At the ML-r²SCAN level, the (010) surface of BaWO3F2 (Pm) shows an ionisation energy of 7.3 eV.
According to ML-HSE06 with spin–orbit coupling, an InP/In₀.₁₂₅Al₀.₆₈₇₅Ga₀.₁₈₇₅Sb heterostructure (substrate: InP(001)) (remark: this method failed a lab check) has a conduction band offset of In₀.₁₂₅Al₀.₆₈₇₅Ga₀.₁₈₇₅Sb with respect to InP of 0.6 eV.
At the ML-r²SCAN with hybrid band edges level, a-Hf₀.₈P₀.₂O₁.₃ deposited on single-layer WSe₂ (remark: a learned potential made the glass; this method failed a lab check) shows an electron tunneling barrier of 1.5 eV.
At the ML-PBEsol+U level, tetragonal Sc₂NiSi₂O₇ (P-42₁m, tetragonal) shows an electronic contribution to the dielectric constant of 4.1.